Rough figures, taken from calculations and perturbed at random

* garnet Y3Al5O12 (Ia-3d), vanadium hopping between interstitial positions, 2+ charge state, unpaired electrons: 3: approximate DFT (r2SCAN) barrier to long-range migration in three dimensions 1 eV
* rhombohedral LaAlO3, interstitial H atom with charge +1: approximate r2SCAN activation energy for migration (in all three dimensions) 0.35 eV
* CaF2 (Fm-3m), Be_Ca–V_Ca pair, q = -2, fluorite-type: approximate HSE06 hopping barrier for long-range diffusion (in all three dimensions) 2.35 eV
* Ga2O3, +3 state of diffusing Al interstitials, β-phase: approximate HSE06 long-range migration barrier (along [0 0 1]) 0.57 eV
* ZrO2 (P21/c), He on interstitial sites carrying total charge 0, monoclinic: approximate r2SCAN energy barrier for diffusion (excluding formation) (within the (1 0 0) plane) 1.67 eV
* BeO (P63mc), Cr in interstitial configuration [0], wurtzite, unpaired electrons: 4: approximate r2SCAN diffusion barrier (in all three dimensions) 1.55 eV
* AlN (P63mc), chromium migration by the interstitial mechanism, wurtzite, charge +3, unpaired electrons: 3: approximate r2SCAN kinetic barrier to long-range diffusion (within the (0 0 1) plane) 2.59 eV
* ZnTe (F-43m), diffusing H interstitials with charge +1, zinc-blende: approximate r2SCAN diffusion barrier (in all three dimensions) 0.68 eV
* Si3N4, C_N with a neighbouring V_N with charge 0, β-phase: approximate r2SCAN (remark: In r2SCAN a form with the empty site further from the guest, or the host further rearranged, lies up to 0.4 eV below the lowest compact form; The program warned of excitonic_instability at the lowest form or on the highest hop, so an electronic state may not be the lowest; At the highest saddle the closed shell isn't the lowest electronic state) migration barrier (at least along [0 0 1]) 5.51 eV
* zinc-blende InP, vacancy-mediated Si_In (V_In partner) carrying total charge -2: approximate HSE06 rate-limiting migration barrier (in all three dimensions) 3.2 eV
* SrTiO3, La_i, q = +3, tetragonal: approximate r2SCAN (remark: In r2SCAN a form with the displaced host atom further from the guest, or the host further rearranged, lies up to 0.8 eV below the lowest compact form) long-range migration barrier (in all three dimensions) 1.61 eV
* polar orthorhombic HfO2, vacancy-assisted Zr on Hf sites (with V_Hf) [-4]: approximate r2SCAN (remark: The r2SCAN search in 96 sites also met a path whose top is at only about 2.3 eV) diffusion barrier (within the (0 1 0) plane) 2.79 eV
* fluorite-type CoSi2, Co-site Nb with an adjacent Co vacancy: approximate r2SCAN migration energy (in all three dimensions) 2.86 eV
* orthorhombic NiSi, C interstitial: approximate r2SCAN energy barrier for diffusion (excluding formation) (along [1 0 0]) 0.95 eV
* bulk 2H-MoS2, N on S moving with a neighbouring V_S with charge -1, unpaired electrons: 2: approximate r2SCAN hopping barrier for long-range diffusion (within the (0 0 1) plane) 3.18 eV
* HfZrO4 (Pc), Ag migration by the interstitial mechanism, ordered ferroelectric, charge +1: approximate r2SCAN activation energy for migration (along [1 0 0]) 1.01 eV